Machine-learning estimates for known or invented materials (not calculations)

Rh3Co4 (R-3m) | ML-r²SCAN | C11: 403 GPa
Nb₃PdAu₃ (Pmm2) | ML-r²SCAN | C11: 291 GPa
Cr3Rh2Pt3 (Immm) | ML-r²SCAN | C11: 308 GPa
C10H4As2S2 (P-1) | ML-r²SCAN+rVV10 | C11: 26 GPa